These calculated values have been blurred a little, so none is exact.

What does approximate r²SCAN give for the relative energy ΔE (substituting for As in GaAs atomic layer 7, main interface site = 0) of antimony substituted for arsenic at the interface of AlAs grown on GaAs(001) (impurity sheet density 1.56×10¹⁴ cm⁻²)? 0.03 eV.
Within the approximate HSE06 approximation, the energy at the As site in bulk AlAs relative to the main interface site for N in place of As at the interface of AlAs on GaAs(001) (1.56×10¹⁴ per cm²) takes the value -0.03 eV.
With exchange and correlation described by approximate r²SCAN, the relative energy when substituting for Ge in the first Ge atomic layer (main interface site = 0) for Ge on (111) Si with S substitution for either Ge or Si at the interface (impurity sheet density 1.95×10¹⁴ cm⁻²) is 0.3 eV.
The approximate HSE06 functional places the relative energy when substituting for Si in the first Si atomic layer (main interface site = 0) for Pb substituting for Si at the interface between GaP and the Si(001) substrate (impurity sheet density 1.69×10¹⁴ cm⁻²) at 0.01 eV.
Note on As in place of Ge or Si at the interface of Si0.5Ge0.5 on Si(001) (1.69×10¹⁴ per cm²) (remark: the alloy is an ordered stand-in): energy change on moving the impurity from the main interface site to a substitutional site in the third atomic layer of Si with approximate r²SCAN is 0.0 eV.
Next is Al substituting for Si at the interface between GaP and the Si(001) substrate (impurity sheet density 1.69×10¹⁴ cm⁻²), where approximate r²SCAN puts the energy change on moving the impurity from the main interface site to a substitutional site in the third atomic layer of Si at 0.99 eV.
The approximate r²SCAN value of the energy at the Ge site in bulk Si<sub>0.5</sub>Ge<sub>0.5</sub> relative to the main interface site for Al_Ge or Al_Si at the Si<sub>0.5</sub>Ge<sub>0.5</sub>/Si(001) interface (impurity sheet density 1.69×10¹⁴ cm⁻²) (remark: the alloy is an ordered stand-in) is -0.02 eV.
Going by approximate r²SCAN, the energy to move the impurity from the main interface site to the Ga site in the fifth GaN atomic layer for the Sn-for-Al or Sn-for-Ga substitution at the heterointerface of Al<sub>0.25</sub>Ga<sub>0.75</sub>N on (0001)-oriented GaN (impurity sheet density 2.85×10¹⁴ cm⁻²) should be about 0.00 eV.
